Estimates, from a fitted model

Columns: ML-estimated microhardness [GPa]; ML-estimated highest zone-center phonon frequency [cm⁻¹]
DySe3Bi2: 1.28, 161
HfSi<sub>2</sub>Co<sub>2</sub>: 10.6, 524
Pd<sub>0.96</sub>Pt<sub>0.02</sub>Bi<sub>1.01</sub>Sb<sub>0.01</sub>Ag<sub>0.03</sub>Se<sub>0.94</sub>S<sub>0.02</sub>: 2.78, 209
CrGe<sub>1.5</sub>Sn<sub>0.5</sub>: 3.78, 254
LuZnSiC: 5.7, 686
CaPrAuSe<sub>3</sub>: 1.84, 208
HfFe<sub>2</sub>B<sub>4</sub>: 18.1, 855
HfNb<sub>2</sub>O<sub>7</sub>: 8.4, 927
Sm<sub>3</sub>BiPbSeS<sub>6</sub>: 2.14, 300
Ti0.56W0.44C: 33.2, 727
SrCeCuS<sub>3</sub>: 2.57, 305
Gd2SnO5: 7.6, 707
GdGaWC3 (Fm-3m): 10.9, 892
YbTi13: 2.57, 276
Ta<sub>0.16</sub>Ti<sub>2.84</sub>AlC<sub>2</sub>: 8.3, 663
MgBRh<sub>3</sub>: 6.7, 548